Learned estimates of DFT results for known or invented materials:

ML-DFT-r2SCAN gives BaAu2Te2 (barium gold telluride) (#69) (temperature: 300 K) a median lifetime (heat carriers) of 4.2 ps.
ML-r2SCAN+U gives Cs2BaMnV2O8 (P-3m1) a log moment slope with log volume of 0.03.
ML-DFT-r2SCAN predicts that AuPt8Fe7In2Al (#31) has an interband ε2 (1.25 eV) of 27.9.
ML-HSE06 + SOC predicts that the junction between In0.5Ga0.5As0.5P0.5 and In0.3125Al0.6875P on GaAs(001) has an estimated first layer's gap of 1.30 eV.